# Properties predicted by machine learning for possibly hypothetical materials

With ML-DFT-r2SCAN, we obtain for Mn on amorphous SiO2 (remark: a learned potential made the glass) an unrelaxed work of adhesion of 1.37 J/m2. With ML-DFT-r2SCAN, we obtain for crystalline ScWN2 deposited on a-ZrO2, with 4.5 O/nm² at the interface (remark: a learned potential made the glass) an unrelaxed work of adhesion of 4.96 J/m2. Calculations on largely disordered LuZr deposited on a-HfO2 with ML-DFT-r2SCAN (remark: a learned potential made the glass) yield an unrelaxed work of adhesion of 4.42 J/m2. Calculations on crystalline Ir3Os on amorphous HfSiO4 with ML-DFT-r2SCAN (remark: a learned potential made the glass) yield an unrelaxed work of adhesion of 0.81 J/m2. Calculations on largely disordered ScSr deposited on a-ZrO2 with ML-DFT-r2SCAN (remark: a learned potential made the glass) yield an unrelaxed work of adhesion of 4.28 J/m2. Calculations on AlTa on amorphous HfO2 with ML-DFT-r2SCAN (remark: a learned potential made the glass) yield an unrelaxed work of adhesion of 2.23 J/m2. With ML-DFT-r2SCAN, we obtain for crystalline Nb3Ta deposited on a-HfO2, with 7 O/nm² at the interface (remark: a learned potential made the glass) an unrelaxed work of adhesion of 2.69 J/m2. Calculations on Pd3W on amorphous SiO2 with ML-DFT-r2SCAN (remark: a learned potential made the glass) yield an unrelaxed work of adhesion of 0.32 J/m2.